Surrogate-model predictions

{"formula": "m-HfO2", "case": "Cu on Hf's site next to interstitial Be", "xc": "ML-HSE06", "remark": "shallow levels aren't counted", "CBM-referenced depth of ε(+1/0) [eV]": 4.38}
{"formula": "4H-SiC", "sg": "P63mc", "case": "complex of a single In atom replacing Si and a single Mg atom replacing Si at nearest-neighbour separation", "xc": "estimated HSE06", "binding energy of the pair in charge state -3 [eV]": -0.96}
{"formula": "monoclinic ZrO2", "case": "1NN complex of the Sr-on-Zr substitution with B occupying one Zr site", "xc": "ML-predicted HSE06", "remark": "shallow levels aren't counted", "0/-1 thermodynamic level (from VBM) [eV]": 0.92}
{"formula": "diamond-cubic Ge", "sg": "Fd-3m", "case": "vanadium (V, which isn't a vacancy) on Ge's site next to interstitial H", "xc": "surrogate HSE06", "binding energy (positive if they attract) (vanadium_Ge(-1) + H_i(+1) → vanadium_Ge–H_i(0)) [eV]": 1.19}